| Crystal | Theory | Remark | Estimated electronic band gap ignoring tail states [eV] |
|---|---|---|---|
| amorphous Te20Ga26S22Se32 | ML-r2SCAN+D3 | a learned potential made the glass | 1.3 |